{"compound": "amorphous Ge66Ni26Si8 oxide", "method": "ML-r2SCAN+rVV10", "remark": "a learned potential made the glass", "E [GPa]": 56}